These calculated values have been blurred a little, so none is exact

Compound & Space group & System & Theory & Remark & Result \\
\hline
θ-Al2O3 & C2/m & F_{O}-F_{O} & approximate HSE06 & - & binding energy (positive if they attract) (between neutral defects) 1.54 eV \\
rutile SnO2 & P42/mnm & Ta on Sn's site next to a vacancy of Sn & approximate HSE06 & Ta_Sn–v_Sn can rearrange into a lower defect; v_Sn can rearrange into a lower defect & binding energy (positive if they attract) (Ta_Sn(+1) + v_Sn(-3) → Ta_Sn–v_Sn(-2)) 2.92 eV \\
monoclinic ZrO2 & - & Mg_{Zr}-Nb_{Zr} & approximate HSE06 & - & binding energy (positive if they attract) (between neutral defects) 2.31 eV \\
wurtzite GaN & P6_3mc & Sc_{Ga}-Be_{i} & approximate HSE06 & - & binding energy (positive if they attract) (Fermi level at the valence band's top) 0.25 eV \\
bixbyite In2O3 & - & F_{O}-F_{i} & approximate HSE06 & F_i can rearrange into a lower defect & binding energy (positive if they attract) (F_O(+1) + F_i(-1) → F_O–F_i(0)) 0.43 eV \\
tetragonal SrTiO3 & I4/mcm & Al_{Ti}-Vac_{Sr} & approximate HSE06 & sensitive to the host's soft mode; the perfect host can distort, which the reference lacks; the host may rearrange around Al_Ti–v_Sr(0); the host may rearrange around v_Sr(0) & binding energy (positive if they attract) (Al_Ti(0) + v_Sr(0) → Al_Ti–v_Sr(0)) 0.66 eV \\
diamond cubic Si & Fd-3m & Au_{Si}-Se_{Si} & approximate HSE06 & - & binding energy (positive if they attract) (Au_Si(0) + Se_Si(+1) → Au_Si–Se_Si(+1)) 1.33 eV \\
monoclinic InGaZnO4 & P2/m & N_{O}-Vac_{Ga}, an ordered alloy & approximate HSE06 & v_Ga can rearrange into a lower defect & binding energy (positive if they attract) (Fermi level at the conduction band's bottom) -1.02 eV \\
HfZrO4 & Pc & Al on Hf's site next to F on O's site, an ordered alloy & approximate HSE06 & - & binding energy (positive if they attract) (Al_Hf(0) + F_O(+1) → Al_Hf–F_O(+1)) -0.14 eV \\
cubic CdTe & - & Ag_{Cd}-Cl_{Te} & approximate HSE06 & - & binding energy (positive if they attract) (Ag_Cd(-1) + Cl_Te(+1) → Ag_Cd–Cl_Te(0)) 0.55 eV \\
α-SnO & P4/nmm & Y_{Sn}-Vac_{O} & approximate HSE06 & Y_Sn–v_O(+3) has rearranged away from the named sites & binding energy (positive if they attract) (Y_Sn(+1) + v_O(+2) → Y_Sn–v_O(+3)) -0.48 eV \\
wurtzite BeO & P6_3mc & B_{Be}-Vac_{Be} & approximate HSE06 & - & binding energy (positive if they attract) (B_Be(+1) + v_Be(+1) → B_Be–v_Be(+2)) 0.21 eV \\
cubic CaF2 & Fm-3m & Vac_{Ca}-F_{i} & approximate HSE06 & the host may rearrange around v_Ca–F_i(+1); the host may rearrange around v_Ca(+1); a lower state of v_Ca(+1) may be missing & binding energy (positive if they attract) (v_Ca(+1) + F_i(0) → v_Ca–F_i(+1)) 0.71 eV \\
cubic diamond (C) & - & Al_{C}-H_{i} & approximate HSE06 & - & binding energy (positive if they attract) (Fermi level at the conduction band's bottom) -1.39 eV \\
zinc-blende GaAs & F-43m & S on As's site next to Zn on Ga's site & approximate HSE06 & - & binding energy (positive if they attract) (between neutral defects) 2.03 eV \\
wurtzite AlN & P6_3mc & S_{N}-Si_{Al} & approximate HSE06 & - & binding energy (positive if they attract) (S_N(+1) + Si_Al(+1) → S_N–Si_Al(+2)) -0.55 eV \\
2H-MoS2 & - & Nb_{Mo}-Se_{S} & approximate HSE06 & - & binding energy (positive if they attract) (Fermi level at mid-gap) -0.18 eV \\
β-Si3N4 & - & C_{N}-Ti_{Si} & approximate HSE06 & - & binding energy (positive if they attract) (C_N(-1) + Ti_Si(-1) → C_N–Ti_Si(-2)) -0.87 eV \\
HfSiO4 & I41/amd & vacancy of Hf next to interstitial H & approximate HSE06 & the host may rearrange around v_Hf–H_i(+2); the host may rearrange around v_Hf(+2) & binding energy (positive if they attract) (Fermi level at the valence band's top) 0.86 eV \\
4H-SiC & - & C_{i}-F_{i} & approximate HSE06 & - & binding energy (positive if they attract) (C_i(0) + F_i(-1) → C_i–F_i(-1)) 0.36 eV \\
monoclinic HfO2 & P2_1/c & F_{O}-N_{i} & approximate HSE06 & F_O–N_i can rearrange into a lower defect; N_i can rearrange into a lower defect & binding energy (positive if they attract) (between neutral defects) 3.79 eV \\
rutile GeO2 & P4_2/mnm & F_{O}-N_{O} & approximate HSE06 & - & binding energy (positive if they attract) (Fermi level at mid-gap) 0.33 eV \\
ZB InP & - & C_{P}-O_{P} & approximate HSE06 & - & binding energy (positive if they attract) (C_P(-1) + O_P(+1) → C_P–O_P(0)) 0.39 eV \\
cuprite Cu2O & - & Mg_{Cu}-Vac_{O} & approximate HSE06 & Mg_Cu–v_O(0) has rearranged away from the named sites & binding energy (positive if they attract) (between neutral defects) 0.58 eV \\
cubic Y2O3 & Ia-3 & Ge_{Y}-Zr_{Y} & approximate HSE06 & - & binding energy (positive if they attract) (between neutral defects) 2.88 eV \\
ZrSiO4 & I41/amd & Al on Si's site next to La on Zr's site & approximate HSE06 & Al_Si–La_Zr(+2) can rearrange into a lower defect; the host may rearrange around Al_Si–La_Zr(+2) & binding energy (positive if they attract) (Al_Si(+1) + La_Zr(+1) → Al_Si–La_Zr(+2)) 0.66 eV \\
h-BN & P6_3/mmc & Si_{B}-Vac_{B} & approximate HSE06 & v_B can rearrange into a lower defect & binding energy (positive if they attract) (Si_B(0) + v_B(-1) → Si_B–v_B(-1)) 2.87 eV \\
rhombohedral LaAlO3 & - & F_{O}-Hf_{Al} & approximate HSE06 & - & binding energy (positive if they attract) (F_O(+1) + Hf_Al(+1) → F_O–Hf_Al(+2)) -0.28 eV \\
zinc-blende AlAs & F-43m & O on As's site next to a vacancy of Al & approximate HSE06 & v_Al can rearrange into a lower defect & binding energy (positive if they attract) (O_As(+1) + v_Al(-3) → O_As–v_Al(-2)) 2.56 eV \\
cubic Sc2O3 & - & Zr_{Sc}-Vac_{O} & approximate HSE06 & - & binding energy (positive if they attract) (Fermi level at the host's own trapped hole's level) -0.81 eV \\
α-quartz SiO2 & P3221 & S on O's site next to Zr on Si's site & approximate HSE06 & - & binding energy (positive if they attract) (between neutral defects) 0.31 eV \\
beta-Ga2O3 & C2/m & Mg_{Ga}-S_{O} & approximate HSE06 & - & binding energy (positive if they attract) (Fermi level at the conduction band's bottom) -0.21 eV \\